Learned estimates of DFT results for known or invented materials (not calculations)

According to ML-r²SCAN+rVV10 with HSE06 band edges, a Sb dopant on a Te site (Sb<sub>Te</sub>) in Rb<sub>7</sub>TlTe<sub>4</sub> in P6<sub>3</sub>22 (remark: further charges may be stable) has an acceptor level (0/-1) above E<sub>v</sub> of 1.3 eV. According to ML-r²SCAN with HSE06 band edges, Al on Si's site in NaCa2Si3O8(OH) in P-1 (remark: further charges may be stable) has an acceptor level (0/-1) above E<sub>v</sub> of 1.7 eV. According to ML-HSE06, Sb vacancy in Rb2LiLuSb2 in Ibam (remark: further charges may be stable) has an acceptor level (0/-1) above E<sub>v</sub> of 1.9 eV. According to ML-r²SCAN with HSE06 band edges, a Ca-on-F antisite defect (Ca<sub>F</sub>) in Li<sub>5</sub>CaF<sub>7</sub> in Cmcm (remark: further charges may be stable) has an acceptor level (0/-1) above E<sub>v</sub> of 8.2 eV.